# Output of a DFT surrogate

According to ML-r2SCAN with hybrid band edges, a-Si$_{0.5}$Zr$_{0.5}$O$_{1.45}$N$_{0.36}$ in contact with GaN (remark: a learned potential made the glass; this method failed a lab check) has a conduction-edge offset (Si$_{0.5}$Zr$_{0.5}$O$_{1.45}$N$_{0.36}$ relative to GaN) of 1.95 eV.
At the ML-r2SCAN with hybrid band edges level, a-B$_{0.9}$Ta$_{0.1}$O$_{1.6}$ in contact with GaN (remark: a learned potential made the glass; this method failed a lab check) shows a conduction-edge offset (B$_{0.9}$Ta$_{0.1}$O$_{1.6}$ relative to GaN) of 3.37 eV.
At the ML-r2SCAN with hybrid band edges level, a-Nd$_{0.8}$Al$_{0.2}$O$_{1.5}$ in contact with Si$_3$Ge (remark: a learned potential made the glass; this method failed a lab check; 4f levels left out) shows a conduction-edge offset (Nd$_{0.8}$Al$_{0.2}$O$_{1.5}$ relative to Si$_3$Ge) of 2.10 eV.
According to ML-r2SCAN with hybrid band edges, amorphous Tm0.7Ga0.3O0.91N0.39 on GaN (remark: a learned potential made the glass; this method failed a lab check; 4f levels left out) has a conduction-edge offset (Tm$_{0.7}$Ga$_{0.3}$O$_{0.91}$N$_{0.39}$ relative to GaN) of 0.83 eV.